Machine-learning estimates, not calculations

surrogate HSE06 gives a single Mg atom replacing Mo adjacent to a vacancy on the Mo sublattice in bulk 2H-MoS2 (remark: shallow levels aren't counted) a -1/-2 level relative to the VBM of 0.77 eV.
estimated HSE06 predicts that F on C's site next to Zn on Si's site in 4H-SiC (remark: shallow levels aren't counted) has a +1/-1 thermodynamic level (from VBM) of 1.96 eV.
surrogate HSE06 predicts that a complex of the Re_B substitutional defect and the Ni_i defect at nearest-neighbour separation in hexagonal BN (remark: shallow levels aren't counted) has a transition level above valence band (+3/+2) of 0.3 eV.
ML-predicted HSE06 gives the B_Si-C_N pair in β-Si3N4 (remark: shallow levels aren't counted) a transition level for 0/-1 relative to the VBM of 2.46 eV.
ML-HSE06 gives a single Ti atom replacing Hf as a nearest neighbour of interstitial Hf in m-HfO2 (remark: shallow levels aren't counted) a location of ε(0/-1) above the valence band edge of 5.06 eV.
estimated HSE06 gives I at an O site next to Mn replacing a Zr atom in monoclinic ZrO2 (remark: shallow levels aren't counted) a ε(+2/+1) − E_V of 0.9 eV.
ML-predicted hybrid DFT (HSE06) gives a complex of the vanadium interstitial and silicon-site tin in α-quartz SiO2 in P3221 (remark: shallow levels aren't counted) a (0/+) donor level above the valence band of 4.6 eV.
ML-predicted HSE06 gives the V_In defect and La substituting for Zn on neighbouring sites in crystalline InGaZnO4, with Ga and Zn ordered in rows (remark: shallow levels aren't counted) a transition level above valence band (+1/-1) of 1.16 eV.